P4/mmm Sr2Nb5O9(001) on F-43m GaP(110); ML-r2SCAN+rVV10 with HSE06 band edges (remark: this method failed a lab check); electron barrier height: 0.87 eV
Ba3La2SnS8 (No. 143); ML-r2SCAN+rVV10; hole effective mass: 2.09 m_0
Ba3GeGa3 (No. 14); ML-r2SCAN+rVV10 (remark: without LO-TO splitting); highest phonon wavenumber at q = 0 (without LO–TO splitting): 218 1/cm
Nb(100)/AlSb(110); ML-r2SCAN+rVV10 with HSE06 band edges (remark: this method failed a lab check); electron barrier height: 0.97 eV